Surrogate-model predictions

P-6m2 WN(10-10) on Pnma PdSi(111) / surrogate r²SCAN+rVV10 / work of separation W_sep 1.46 J m-2
tetragonal titanium trialuminide (001) with a CaF2-type nickel disilicide (111) overlayer / surrogate r²SCAN+rVV10 / work of separation W_sep 2.97 J m-2
P4/nmm InBi(102) on P3121 Te(10-10) / surrogate r²SCAN+rVV10 (remark: this method failed a lab check: work of separation) / work of separation W_sep 0.34 J m-2
Fm-3m VN(100) on P63mc BeO(11-20) / surrogate r²SCAN+rVV10 (remark: this method failed a lab check: work of separation) / work of separation W_sep 0.54 J m-2
cubic antiperovskite Ca₃PN (110) with a hexagonal Nb₃S₄ (101̄0) overlayer / surrogate r²SCAN+rVV10 (remark: this method failed a lab check: work of separation) / work of separation W_sep 2.09 J m-2
P21/c LaTaO4(100) on P21/m PbTi3O7(100) / surrogate r²SCAN+rVV10 / work of separation W_sep 1.33 J m-2
copper (001)/yttrium fluoride (111) / surrogate r²SCAN+rVV10 (remark: this method failed a lab check: a work of adhesion's change between two substrates) / work of separation W_sep 0.6 J m-2
cubic sodium bromide (100) with a L12 ThRh₃ (111) overlayer / surrogate r²SCAN+rVV10 (remark: this method failed a lab check: work of separation) / work of separation W_sep 0.64 J m-2
aluminum (001)/zinc tungstate (010) / surrogate r²SCAN+rVV10 (remark: this method failed a lab check: a work of adhesion's change between two substrates) / work of separation W_sep 1.08 J m-2
cubic zirconium dodecaboride (111) with a cubic Cu₃Au (111) overlayer / surrogate r²SCAN+rVV10 / work of separation W_sep 3.76 J m-2
tetragonal zinc phosphide (001) with an orthorhombic strontium zirconate (010) overlayer / surrogate r²SCAN+rVV10 / work of separation W_sep 1.08 J m-2
Pt₃Sn (111)/B-ended titanium diboride (0001) / surrogate r²SCAN+rVV10 (remark: this method has passed no lab check, and failed one on pairs that react) / work of separation W_sep 3.39 J m-2
L12 ThRh₃ (111) with an antifluorite diiridium phosphide (110) overlayer / surrogate r²SCAN+rVV10 / work of separation W_sep 3.79 J m-2
cubic pyrochlore calcium pyrotantalate (110) with a cubic niobium-tin (110) overlayer / surrogate r²SCAN+rVV10 (remark: this method failed a lab check: work of separation) / work of separation W_sep 1.38 J m-2
orthorhombic praseodymium scandate (100) with a cubic perovskite potassium magnesium hydride (110) overlayer / surrogate r²SCAN+rVV10 / work of separation W_sep 1.93 J m-2
cubic YIr₂ (110) with a monoclinic Ta₆S (101̄) overlayer / surrogate r²SCAN+rVV10 / work of separation W_sep 4.71 J m-2